Surrogate-model predictions

Ba$_2$ZnN$_2$(101) covered by HfRu(111) by ML-r2SCAN+rVV10 (remark: this method failed a lab check: work of separation) => work of separation 1.7 J/m²
ThSe$_2$(101) covered by PdCu$_3$(100) by ML-r2SCAN+rVV10 (remark: this method failed a lab check: work of separation) => work of separation 1.6 J/m²